Machine-learning estimates, not calculations

Q: What does ML-estimated r2SCAN+rVV10 give for FeCo(110) covered by Co₂MnSi(111)?
A: The work of separation is 4.4 J m-2.

Task: estimate the ML-estimated r2SCAN+rVV10 result for Fm-3m ErAs(100) on Im-3m Na(110).
Answer: work of separation 0.7 J m-2

Q: What does ML-estimated r2SCAN+rVV10 give for MnPd(001) covered by Ti₃SiC₂(0001)?
A: The work of separation is 4 J m-2.

Q: What does ML-estimated r2SCAN+rVV10 give for AuSn(0001) covered by NbC(100)?
A: The work of separation is 1.6 J m-2.

Q: What does ML-estimated r2SCAN+rVV10 give for ZnSe(110) covered by Y₂C₃(110) (remark: this method failed a lab check: work of separation)?
A: The work of separation is 1.7 J m-2.

Task: estimate the ML-estimated r2SCAN+rVV10 result for Al(001) in contact with Sn-ended SrSnO₃(010) (remark: this method failed a lab check: a work of adhesion's change between two substrates).
Answer: work of separation 2.3 J m-2

Task: estimate the ML-estimated r2SCAN+rVV10 result for Mn₂Au(001) covered by Bi(01-12).
Answer: work of separation 2.2 J m-2

Q: What does ML-estimated r2SCAN+rVV10 give for Al3Sc(111) on KMgF3(110) (cubic perovskite structure) (remark: this method failed a lab check: a work of adhesion's change between two substrates)?
A: The work of separation is 0.5 J m-2.